| Crystal | Symmetry | Case | Theory | Result |
|---|---|---|---|---|
| yttrium manganese telluride (Y₄MnTe₇) | Cm, no. 8 | (201̄) surface plane | ML-r2SCAN+D4 | surface formation energy 0.45 J m-2 |
| barium titanium vanadium sulfide (BaTiV₂S₈) | C2/m, no. 12 | - | ML-HSE06 | electronic contribution to the dielectric constant 7.28 |